Estimates for ideal, clean interfaces

According to estimated r2SCAN+rVV10, an I4/mmm Li2CN2 (101)/R3c ZnSnO3 (11-20) junction has a work of separation of 0.97 J m-2.
At the estimated r2SCAN+rVV10 level, Cu (111) on top of rhombohedral oxyfluoride-structured YOF (0001) (remark: this method failed a lab check: a work of adhesion's change between two substrates) shows a work of separation of 0.45 J m-2.